Compound	Functional	Remark	Result
Pnma BaSi2O5(100) on Cmc21 Cs2S3(010)	ML-r2SCAN+rVV10 with HSE06 band edges	-	valence band step from Cs2S3 to BaSi2O5 -2.67 eV
SrO (100) grown on cubic ZnS (100)	ML-r2SCAN+rVV10 with HSE06 band edges	-	valence band step from ZnS to SrO -0.86 eV
F-43m ScAuSn(110) on P-3m1 BaMg2Bi2(0001), fit 2	ML-r2SCAN+rVV10 with HSE06 band edges	-	valence band step from BaMg2Bi2 to ScAuSn 0.42 eV
Pnma Cs2S(001) on 6H SiC(0001)B	ML-r2SCAN+rVV10 with HSE06 band edges	-	valence band step from SiC to Cs2S -0.46 eV
LiBr (100) grown on AlAs (100)	ML-r2SCAN+rVV10 with HSE06 band edges	-	valence band step from AlAs to LiBr -2.89 eV
Pnma LaGaO3(100) on I4/mmm Ca4As2O(101)	ML-r2SCAN+rVV10 with HSE06 band edges	-	valence band step from Ca4As2O to LaGaO3 -3.48 eV
P63/mmc K3Bi(10-10) on F-43m LiAlGe(110)	ML-r2SCAN+rVV10 with HSE06 band edges	-	valence band step from LiAlGe to K3Bi -0.27 eV
LiC (101) grown on SrMoO4 (101), lattice match 2	ML-r2SCAN+rVV10 with HSE06 band edges	-	valence band step from SrMoO4 to LiC 1.04 eV
Fddd BaAu2P4(111) on Pnma CaSnO3(010)	ML-r2SCAN+rVV10 with HSE06 band edges	-	valence band step from CaSnO3 to BaAu2P4 3.02 eV
Sr3P2O8 (0001) grown on BaO2 (001)	ML-r2SCAN+rVV10 with HSE06 band edges	-	valence band step from BaO2 to Sr3P2O8 -0.69 eV
SrO (100) grown on RbPrSe2 (0001)	ML-r2SCAN+rVV10 with HSE06 band edges	4f levels left out	valence band step from RbPrSe2 to SrO -2.20 eV
BaO (100) grown on TlBiS2 (01-12)	ML-r2SCAN+rVV10 with HSE06 band edges	-	valence band step from TlBiS2 to BaO -1.05 eV